According to ML-r2SCAN+U, Dy1 Fe1 O6 Te1 (space group P-31c) has a conduction-band effective mass parallel to the ab plane of 11.8 m0. At the ML-r²SCAN level, Au1 Pd2 Zr2 (space group I4/mmm) shows a largest principal plasma frequency of 4.33 eV. According to ML-r2SCAN+rVV10 and r2SCAN, Ca3 Ge3 Pb2 Se10 Sn2 (space group P63mc) has a maximum thickness-mode electromechanical coupling coefficient k_t² of 2.97 %. At the ML-HSE06 + SOC level, the Ge–Ge heterointerface, strained to Si (001) shows a predicted Eg(second layer) of 0.466 eV.